Task: estimate the ML-r2SCAN+rVV10 result for AgMg(110) on NbB(111) (CrB structure) (remark: this method failed a lab check).
Answer: interfacial work of separation 2.55 J m⁻²

Task: estimate the ML-DFT (r2SCAN) result for a (1 0 -1) slab of monoclinic CdVS2 in P21/m, #11.
Answer: γ_surf 0.36 J m⁻²

Q: What does ML-DFT (r2SCAN) give for a dilute S solute in Sn in I41/amd?
A: The heat of solution with respect to the pure elemental solute is 0.02 eV.

Task: estimate the ML-r2SCAN+rVV10 result for NaI(110) [Fm-3m] covered by NiSi2(111) [Fm-3m] (remark: this method failed a lab check).
Answer: interfacial work of separation 0.34 J m⁻²

Task: estimate the ML-DFT (r2SCAN) result for the (211) surface of MoB in Fm-3m.
Answer: electron work function 4.50 eV

Task: estimate the ML-r2SCAN+U+rVV10 and HSE06 result for BaFe2(PO4)2 in P21/c.
Answer: static k value 8.7

Q: What does ML-DFT (r2SCAN) give for the (110) surface of KBSe2 in P-43m?
A: The E_vac − E_VBM is 4.53 eV.

Task: estimate the ML-hybrid DFT (HSE06) result for monoclinic Sn6Bi2Te3SO20 in P21/m, #11.
Answer: high-frequency relative permittivity 4.30